Estimated by a model fitted to DFT

ML-estimated r2SCAN+rVV10 predicts that a tetragonal CuInSe$_2$(101)/hexagonal MoS$_2$(0001) stack has a separation work of 0.23 J m-2.
ML-estimated r2SCAN+rVV10 predicts that Fm-3m Rh(100) on Pm-3m VRh3(100) has a separation work of 6.83 J m-2.
ML-estimated r2SCAN+rVV10 gives a rhombohedral Ni$_3$C(11$\bar{2}$3)/cubic LuMg(110) stack a separation work of 4.04 J m-2.
ML-estimated r2SCAN+rVV10 predicts that a monoclinic Ti$_8$Se$_3$(001)/cubic TiIr$_3$(110) stack has a separation work of 4.78 J m-2.